Surrogate-model predictions for real and hypothetical materials

We ran ML-r²SCAN with spin–orbit coupling on Mg$_2$SrF$_6$ [P$\bar{3}$m1] and found that its spin splitting of the valence band is 0.00 meV.
We ran ML-r²SCAN with spin–orbit coupling on Hg2AgPaS4 [P2/m] and found that its SOC-induced spin-splitting parameter α (conduction band) is 0.0000 eV Å.
When C$_5$H$_4$N$_4$O [P2$_1$/c] is calculated with ML-r2SCAN, the bandgap pressure coefficient α$_P$ is -69 meV/GPa.
When Ir(001) deposited on GaN(11$\bar{2}$0) is calculated with ML-r²SCAN+rVV10 (remark: this method failed a lab check), the equilibrium contact angle is 101 degrees.